Estimated by a model fitted to DFT

| Compound | Symmetry | System | Functional | Remark | Result |
|---|---|---|---|---|---|
| hafnium zirconate | Pc | C-Ca pair (CO–CaHf), atomically ordered alloy | ML-DFT-HSE06 | shallow levels aren't counted | double acceptor level (2−/−) above E$_{v}$ 3.55 eV |
| germanium | - | Sn-N pair ($\mathrm{Sn_{Ge}}$–$\mathrm{N_{i}}$) | ML-estimated DFT-HSE06 | shallow levels aren't counted | donor level (0/+) above E$_{v}$ 0.29 eV |